A fitted model's guesses (not first-principles results)

We ran an ML model of a dielectric-dependent hybrid + SOC on β-Ga₂O₃/β-(AlₓGa₁₋ₓ)₂O₃ (x = 0.625), coherently strained to (010)-oriented β-Al₁.₅Ga₀.₅O₃ (remark: this method failed a lab check) and found that its valence-band offset (first layer minus the second layer) is 0.09 eV.

We ran an ML model of a dielectric-dependent hybrid + SOC on β-Ga₂O₃/β-Al₀.₇₅In₀.₅Ga₀.₇₅O₃, coherently strained to (010)-oriented β-Al₂O₃ (remark: this method failed a lab check) and found that its valence-band offset (first layer minus the second layer) is -0.13 eV.

When β-(AlₓIn₁₋ₓ)₂O₃ (x = 0.75)/β-(AlₓGa₁₋ₓ)₂O₃ (x = 0.375), coherently strained to (2̄01)-oriented β-AlIn₀.₅Ga₀.₅O₃ is calculated with an ML model of a dielectric-dependent hybrid + SOC (remark: this method failed a lab check), the valence-band offset (first layer minus the second layer) is -0.05 eV.

When KTaₓNb₁₋ₓO₃ (x = 0.25)/KNbO₃, coherently strained to (001)-oriented SrTiO₃ is calculated with an ML model of a dielectric-dependent hybrid + SOC (remark: this method failed a lab check), the valence-band offset (first layer minus the second layer) is -0.05 eV.

When KTaO3/SrHf0.5Sn0.5O3 on KTaO3(001) is calculated with an ML model of a dielectric-dependent hybrid + SOC (remark: this method failed a lab check), the valence-band offset (first layer minus the second layer) is 0.45 eV.

When LaₓBi₁₋ₓLuO₃ (x = 0.5)/SrₓPb₁₋ₓHfO₃ (x = 0.5), coherently strained to (001)-oriented AgTaO₃ is calculated with an ML model of a dielectric-dependent hybrid + SOC (remark: this method failed a lab check), the valence-band offset (first layer minus the second layer) is 0.22 eV.

We ran an ML model of a dielectric-dependent hybrid + SOC on PbSnO3/KTaO3 on SrSn0.5Ti0.5O3(001) (remark: this method failed a lab check) and found that its valence-band offset (first layer minus the second layer) is 0.60 eV.

When NaTaO3/LaScO3 on SrSnO3(001) is calculated with an ML model of a dielectric-dependent hybrid + SOC (remark: this method failed a lab check), the valence-band offset (first layer minus the second layer) is 0.02 eV.

When β-AlₓIn₁₋ₓGaO₃ (x = 0.75)/β-(AlₓGa₁₋ₓ)₂O₃ (x = 0.625), coherently strained to (001)-oriented β-Al₂O₃ is calculated with an ML model of a dielectric-dependent hybrid + SOC (remark: this method failed a lab check), the valence-band offset (first layer minus the second layer) is 0.26 eV.

We ran an ML model of a dielectric-dependent hybrid + SOC on β-AlGaO₃/β-Al₀.₂₅In₀.₂₅Ga₁.₅O₃, coherently strained to (001)-oriented β-In₀.₂₅Ga₁.₇₅O₃ (remark: this method failed a lab check) and found that its valence-band offset (first layer minus the second layer) is -0.08 eV.

We ran an ML model of a dielectric-dependent hybrid + SOC on β-(AlₓGa₁₋ₓ)₂O₃ (x = 0.25)/β-AlInₓGa₁₋ₓO₃ (x = 0.5), coherently strained to (2̄01)-oriented β-Al₀.₇₅Ga₁.₂₅O₃ (remark: this method failed a lab check) and found that its valence-band offset (first layer minus the second layer) is -0.34 eV.

When CaZrO₃/AgTaO₃, coherently strained to (001)-oriented KTaO₃ is calculated with an ML model of a dielectric-dependent hybrid + SOC (remark: this method failed a lab check), the valence-band offset (first layer minus the second layer) is -1.03 eV.